Surrogate-model predictions for real and hypothetical materials.

* CuPd(110) coating on KBr(110): ML-r2SCAN+rVV10 (remark: this method failed a lab check) interface separation energy 0.61 J/m^2
* Na(110) coating on 4H-structured SiC(112̄0): ML-r2SCAN+rVV10 (remark: this method failed a lab check) interface separation energy 1.28 J/m^2
* Cu(001) on TiSi(210) (FeB structure): ML-r2SCAN+rVV10 (remark: this method failed a lab check) interface separation energy 3.04 J/m^2
* Bi(0001) coating on NbC(110): ML-r2SCAN+rVV10 (remark: this method failed a lab check) interface separation energy 1.53 J/m^2
* Ni(111) coating on Mo₂C(101): ML-r2SCAN+rVV10 (remark: this method failed a lab check) interface separation energy 4.09 J/m^2
* La(001) coating on LiF(001): ML-r2SCAN+rVV10 (remark: this method failed a lab check) interface separation energy 0.30 J/m^2
* La(001) coating on baddeleyite-structured ZrO₂(001): ML-r2SCAN+rVV10 (remark: this method failed a lab check) interface separation energy 1.90 J/m^2
* Pb(001) coating on BaO-terminated BaSnO₃(001): ML-r2SCAN+rVV10 (remark: this method failed a lab check) interface separation energy 0.45 J/m^2
* CuZn(110) coating on polar orthorhombic hafnia-structured ZrO₂(110): ML-r2SCAN+rVV10 (remark: this method failed a lab check) interface separation energy 1.26 J/m^2
* Os(0001) coating on W₂B(101): ML-r2SCAN+rVV10 (remark: this method failed a lab check) interface separation energy 5.65 J/m^2
* Ag(001) coating on corundum-structured Ga₂O₃(0001): ML-r2SCAN+rVV10 (remark: this method failed a lab check) interface separation energy 1.08 J/m^2
* RuAl(110) coating on GaN(101̄0): ML-r2SCAN+rVV10 (remark: this method failed a lab check) interface separation energy 2.40 J/m^2